Machine-learning estimates for known or invented materials (not first-principles results)

WC-type MoP(10-11)/rhombohedral MgPSe3(0001) stack / ML-r²SCAN+rVV10 (remark: this method failed a lab check) / separation work 1.23 J/m^2